{"formula": "Fe62B20P11Zr7 metallic glass", "xc": "ML-r²SCAN", "remark": "a learned potential made the glass; the modulus is about 15% above a fully relaxed glass's", "Young's modulus E [GPa]": 167}
{"formula": "a-PbO-Nb2O5-Bi2O3 (20 mol% Nb2O5 and 17.9 mol% Bi2O3, balance PbO)", "xc": "ML-r²SCAN+rVV10", "remark": "a learned potential made the glass", "Young's modulus E [GPa]": 38}
{"formula": "a-In0.58B0.23Ca0.19OxNy (N/(N+O) = 0.47)", "xc": "ML-r²SCAN+rVV10", "remark": "a learned potential made the glass", "Young's modulus E [GPa]": 85}
{"formula": "a-Se44Ge34Si15Sn7", "xc": "ML-r²SCAN+rVV10", "remark": "a learned potential made the glass", "Young's modulus E [GPa]": 34}
{"formula": "a-In2O3-Ga2O3-ZnO-GeO2 (19.8 mol% ZnO, 14.9 mol% GeO2 and 14 mol% Ga2O3, balance In2O3)", "xc": "ML-r²SCAN+rVV10", "remark": "a learned potential made the glass", "Young's modulus E [GPa]": 105}
{"formula": "amorphous Zr37Sc26Au24Hf13 oxide", "xc": "ML-r²SCAN+rVV10", "remark": "a learned potential made the glass", "Young's modulus E [GPa]": 117}
{"formula": "amorphous Ge22As23Se37S18", "xc": "ML-r²SCAN+rVV10", "remark": "a learned potential made the glass", "Young's modulus E [GPa]": 18}
{"formula": "amorphous ZrO2/Ga2O3-doped SnO2 (9.8 mol% ZrO2 and 8.7 mol% Ga2O3)", "xc": "ML-r²SCAN+rVV10", "remark": "a learned potential made the glass", "Young's modulus E [GPa]": 131}
{"formula": "amorphous Sb24S43Te33", "xc": "ML-r²SCAN+rVV10", "remark": "a learned potential made the glass", "Young's modulus E [GPa]": 20}
{"formula": "a-Sb51Se26Te23", "xc": "ML-r²SCAN+rVV10", "remark": "a learned potential made the glass", "Young's modulus E [GPa]": 22}
{"formula": "amorphous Te47Zn24Zr19Ta10 oxide", "xc": "ML-r²SCAN+rVV10", "remark": "a learned potential made the glass", "Young's modulus E [GPa]": 64}
{"formula": "Zn57C24Cu19 metallic glass (ρ = 2.970 g/cm³)", "xc": "ML-r²SCAN+rVV10", "remark": "a learned potential made the glass", "Young's modulus E [GPa]": 192}
{"formula": "amorphous Cr53B25Co19W3", "xc": "ML-r²SCAN", "remark": "a learned potential made the glass; the modulus is about 15% above a fully relaxed glass's", "Young's modulus E [GPa]": 191}
{"formula": "a-SiO2-BaO-MgO (27 mol% BaO and 12 mol% MgO, balance SiO2)", "xc": "ML-r²SCAN+rVV10", "remark": "a learned potential made the glass", "Young's modulus E [GPa]": 59}
{"formula": "a-La2O3-MgO (37.9 mol% La2O3, balance MgO)", "xc": "ML-r²SCAN+rVV10", "remark": "a learned potential made the glass", "Young's modulus E [GPa]": 89}
{"formula": "a-SiO2-Y2O3-B2O3-Nb2O5 (22.6 mol% Y2O3, 18.8 mol% B2O3 and 9 mol% Nb2O5, balance SiO2)", "xc": "ML-r²SCAN+rVV10", "remark": "a learned potential made the glass", "Young's modulus E [GPa]": 76}